# Output of a DFT surrogate (not simulated directly)

Sc2Zn4InSi4Au (P-3m1) by ML-DFT-r2SCAN -> plasma frequency ωp 3.82 eV
SrAgIn4 intermetallic (Amm2) by ML-r²SCAN+rVV10 -> plasma frequency ωp 4.83 eV
ordered LaAu2In1.5Al0.5 (P-4m2) by ML-DFT-r2SCAN -> plasma frequency ωp 4.71 eV
Ca2Y4Se9O2 (Aea2) by ML-DFT-r2SCAN -> plasma frequency ωp 5.02 eV
Y4GeCSb (Cmcm) by ML-DFT-r2SCAN -> plasma frequency ωp 2.36 eV
Ba3Fe4Ga2 intermetallic (C2/m) by ML-DFT-r2SCAN -> plasma frequency ωp 1.94 eV
ZnNi8Mo2P5 (zinc nickel molybdenum phosphide) (Fmm2) by ML-DFT-r2SCAN -> plasma frequency ωp 2.17 eV
CTeSe3 (P21/m) by ML-r²SCAN+rVV10 -> plasma frequency ωp 1.18 eV
Li3Si2Sn4Ir3 (P-3m1) by ML-r²SCAN+rVV10, from the Fermi surface -> average plasma frequency 4.83 eV
ScY5Sn6 intermetallic (P-1) by ML-DFT-r2SCAN -> plasma frequency ωp 2.54 eV
SrPtPdGe2 (strontium platinum palladium germanide) (I-4m2) by ML-DFT-r2SCAN -> plasma frequency ωp 5.19 eV
Cu2BMo2S5 (P3m1) by ML-DFT-r2SCAN -> plasma frequency ωp 1.84 eV
La2Zr3Al2Zn3 (R-3) by ML-DFT-r2SCAN -> plasma frequency ωp 2.03 eV
PrNiGa intermetallic (P-62m) by ML-DFT-r2SCAN -> plasma frequency ωp 3.31 eV
Pd3PtAl2C (palladium platinum aluminum carbide) (Fd-3m) by ML-DFT-r2SCAN -> plasma frequency ωp 3.63 eV
Ba2Sc5Sn3As4Ir2 (R3m) by ML-DFT-r2SCAN -> plasma frequency ωp 2.44 eV
LaZr2As3 (lanthanum zirconium arsenide) (Immm) by ML-DFT-r2SCAN -> plasma frequency ωp 4.13 eV
Sc2Ru intermetallic (I4/mmm) by ML-DFT-r2SCAN -> plasma frequency ωp 2.64 eV
Sr2SnRuO6 (P21/c) by ML-DFT-r2SCAN -> plasma frequency ωp 1.24 eV
Mn6CoRu5 intermetallic (Immm) by ML-DFT-r2SCAN -> plasma frequency ωp 4.11 eV
SrIrAl9 intermetallic (P6_3/mmc) by ML-DFT-r2SCAN -> plasma frequency ωp 3.82 eV
NiGa6N4 (Cmcm) by ML-DFT-r2SCAN -> plasma frequency ωp 3.23 eV
LaAl3Pd2 intermetallic (C2/m) by ML-DFT-r2SCAN -> plasma frequency ωp 3.80 eV
Ca5Nb3Ge9Pt17 (P-62c) by ML-r²SCAN, from the Fermi surface -> average plasma frequency 2.01 eV